# Learned estimates of DFT results for known or invented materials (not first-principles results)

Sr₃IrAg (C2/m) | ML-r²SCAN | ω_p: 2.25 eV
Ta₂WCo₉ (P4/mmm), (1 1 0) surface | ML-GGA-PBEsol | work function φ: 4.64 eV
CaGe on α-Ga2O3(0001) | ML-r²SCAN with HSE06 band edges (remark: this method failed a lab check) | electron barrier height: 0.05 eV
ZnF2 (Fm-3m) | ML-r²SCAN | orientation-averaged linear expansion coefficient α(300 K): 15.8 10⁻⁶/K